Estimates, from a fitted model

# ML-estimated optical dielectric constant; ML-estimated thermal expansion coefficient [10⁻⁶ K⁻¹]; ML-estimated bulk modulus K [GPa]; ML-estimated band gap energy [eV]; ML-estimated thermal conductivity [W/mK]
CaHf₄Cu₃O₁₂ = 4.94 7.9 199 2.25 2.73
NaHg₂ClO₂ = 3.92 22 44.3 2.52 1.23
Al2FeS4 = 5.9 10 59 1.93 2.80
AlTlNi₂S₄ = 8.0 13 44.0 1.24 1.83
GeO = 6.1 16 39.6 1.97 6.4
KGaGeS4 = 4.36 19 22.4 3.32 1.57
BaBi₄Se₇ = 16.9 15 41.2 0.50 0.64
YbH₃ (No. 62) = 7.3 20 53 1.84 4.49
Y₂Te₃Pb₉I₆O₁₈ = 5.5 19 38.3 2.60 0.67
Hf₃In₂Se₉ = 8.2 10 34.1 1.04 1.57
Cd₂Si = 17.5 16 63 0.51 7.4
ZrMnSe₃ = 9.7 12 44.0 1.12 1.57
KZnI3 = 3.66 32 12.5 3.82 0.476
Na₀.₇₅Co₀.₉₆Fe₀.₀₄O₂ = 5.1 14 100 1.12 6.6
CsFe(SO₄)₂ = 2.94 14 32.6 2.61 2.93
Ti₃Ni₄IrO₁₂ = 5.5 9 188 1.88 3.64